ML-r2SCAN meta-GGA predicts that the Al₃Os/a-ZrO₂ interface (remark: a learned potential made the glass) has a unrelaxed work of separation of 2.30 J/m².

ML-r2SCAN meta-GGA gives NiRu on amorphous SiO2 (remark: a learned potential made the glass) a unrelaxed work of separation of 0.74 J/m².

ML-r2SCAN meta-GGA predicts that the Y₃Os/a-HfO₂ interface (remark: a learned potential made the glass) has a unrelaxed work of separation of 3.33 J/m².

ML-r2SCAN meta-GGA predicts that MoTi on amorphous HfSiO4 (remark: a learned potential made the glass) has a unrelaxed work of separation of 2.59 J/m².

ML-r2SCAN meta-GGA gives the crystalline AgIr/a-HfO₂ interface (remark: a learned potential made the glass) a unrelaxed work of separation of 1.09 J/m².

ML-r2SCAN meta-GGA gives the IrSr/a-HfO₂ interface, interfacial oxygen 7 nm⁻² (remark: a learned potential made the glass) a unrelaxed work of separation of 2.79 J/m².

ML-r2SCAN meta-GGA predicts that the crystalline MoAl/a-HfO₂ interface, interfacial oxygen 2 nm⁻² (remark: a learned potential made the glass) has a unrelaxed work of separation of 2.68 J/m².

ML-r2SCAN meta-GGA predicts that Be3Os on amorphous ZrO2 (remark: a learned potential made the glass) has a unrelaxed work of separation of 3.65 J/m².

ML-r2SCAN meta-GGA gives the Fe/a-ZrO₂ interface (remark: a learned potential made the glass) a unrelaxed work of separation of 2.35 J/m².

ML-r2SCAN meta-GGA gives the Pb₃Ti/a-ZrO₂ interface, interfacial oxygen 7 nm⁻² (remark: a learned potential made the glass) a unrelaxed work of separation of 3.24 J/m².

ML-r2SCAN meta-GGA predicts that the largely disordered Al₃Ir/a-Al₂O₃ interface (remark: a learned potential made the glass) has a unrelaxed work of separation of 2.31 J/m².

ML-r2SCAN meta-GGA predicts that the crystalline W₃Mo/a-HfSiO₄ interface, interfacial oxygen 2 nm⁻² (remark: a learned potential made the glass) has a unrelaxed work of separation of 1.59 J/m².